Machine-learning estimates, not calculations

crystal  space group  system  method  remark  result
ceria (CeO2)  Fm-3m  Si on Ce's site next to Zr on Ce's site  surrogate hybrid DFT (HSE06)  shallow levels aren't counted  trap level Et − Ev (+2/+1) 0.74 eV
HfZrO4  Pc  Ag on Hf's site next to interstitial H, an ordered alloy  ML-predicted hybrid DFT (HSE06)  shallow levels aren't counted  trap level Et − Ev (+1/0) 0.6 eV
zincblende SiGe  -  substitutional Ni on the Si site neighboring substitutional Pt on the Ge site, alloy in an ordered configuration  surrogate hybrid DFT (HSE06)  shallow levels aren't counted  trap level Et − Ev (-1/-2) 0.84 eV
4H-SiC  -  substitutional B on the C site neighboring substitutional Y on the Si site  ML-hybrid DFT (HSE06)  shallow levels aren't counted  trap level Et − Ev (0/-1) 1.44 eV
beta-Si3N4  -  substitutional B on the Si site neighboring substitutional S on the N site  surrogate hybrid DFT (HSE06)  -  pairing energy (positive means attraction) for (B_Si-S_N)^-2 from B_Si^-1 + S_N^-1 0.28 eV
wurtzite GaN  P6_3mc  substitutional Al on the Ga site neighboring substitutional Ta on the Ga site  estimated hybrid DFT (HSE06)  shallow levels aren't counted  trap level Et − Ev (+1/0) 2.98 eV
tungstenite (WS2)  P6_3/mmc  substitutional Li on the W site neighboring substitutional Nb on the W site  ML-hybrid DFT (HSE06)  -  pairing energy (positive means attraction) for EF at the VBM 0.41 eV
HfO2  P21/c  N migration by the interstitial mechanism, monoclinic, charge -3  estimated hybrid DFT (HSE06)  -  migration barrier 2.31 eV
cubic GaAs  -  substitutional Se on the As site neighboring O in an interstitial position  ML-predicted hybrid DFT (HSE06)  -  pairing energy (positive means attraction) for neutral pair from neutral constituents 0.11 eV
diamond cubic Si  -  substitutional Ca impurity neighboring a substitutional S impurity  ML-predicted hybrid DFT (HSE06)  shallow levels aren't counted  trap level Et − Ev (+1/0) 0.26 eV
CuAu-I ordered InGaAs2  P-4m2  Cd on In's site next to Sn on In's site, an ordered alloy  estimated hybrid DFT (HSE06)  -  pairing energy (positive means attraction) for EF at the CBM 0.26 eV
rhombohedral LiTaO3  R3c  vacancy-assisted diffusion of substitutional S on O sites, q = +2  ML-DFT (r2SCAN)  -  migration barrier 2.1 eV
wurtzite BeO  P63mc  Be on O's site next to S on O's site  ML-predicted hybrid DFT (HSE06)  -  pairing energy (positive means attraction) for (Be_O-S_O)^-3 from Be_O^-3 + S_O^0 1.02 eV
rocksalt TaC  Fm-3m  vacancy-assisted diffusion of substitutional Ge on C sites  estimated DFT (r2SCAN)  -  migration barrier 4.28 eV
rocksalt MgO  Fm-3m  vacancy-assisted diffusion of substitutional Br on O sites, q = +1  ML-predicted DFT (r2SCAN)  -  migration barrier 4.72 eV
zincblende InP  F-43m  diffusion of interstitial Ni, q = 0  ML-DFT (r2SCAN)  -  migration barrier 0.69 eV
InGaZnO4  P2/m  Sn on Zn's site next to Ti on In's site, an ordered alloy  ML-predicted hybrid DFT (HSE06)  -  pairing energy (positive means attraction) for neutral pair from neutral constituents -0.19 eV
orthorhombic Si2N2O  Cmc2_1  substitutional Fe on the Si site neighboring substitutional Se on the O site  ML-hybrid DFT (HSE06)  shallow levels aren't counted  trap level Et − Ev (+1/0) 1.27 eV
wurtzite AlN  P6_3mc  substitutional Sn on the Al site neighboring substitutional Zr on the Al site  estimated hybrid DFT (HSE06)  -  pairing energy (positive means attraction) for (Sn_Al-Zr_Al)^0 from Sn_Al^-1 + Zr_Al^+1 1.19 eV
tetragonal SrTiO3  -  substitutional Al on the Sr site neighboring substitutional Si on the O site  ML-estimated hybrid DFT (HSE06)  -  pairing energy (positive means attraction) for (Al_Sr-Si_O)^0 from Al_Sr^+1 + Si_O^-1 1.02 eV
2H-MoS2  -  substitutional Mg on the Mo site neighboring substitutional Na on the Mo site  estimated hybrid DFT (HSE06)  -  pairing energy (positive means attraction) for (Mg_Mo-Na_Mo)^-2 from Mg_Mo^-1 + Na_Mo^-1 1.17 eV
anatase TiO2  I41/amd  Sc on Ti's site next to a vacancy of Ti  estimated hybrid DFT (HSE06)  -  pairing energy (positive means attraction) for (Sc_Ti-V_Ti)^0 from Sc_Ti^0 + V_Ti^0 0.49 eV
YOF  R-3m  S migration by the interstitial mechanism, rhombohedral, charge 0  ML-predicted DFT (r2SCAN)  -  migration barrier 1.12 eV
hexagonal La2O3  P-3m1  substitutional Ca on the La site neighboring substitutional Y on the La site  ML-predicted hybrid DFT (HSE06)  -  pairing energy (positive means attraction) for (Ca_La-Y_La)^+1 from Ca_La^+1 + Y_La^0 0.36 eV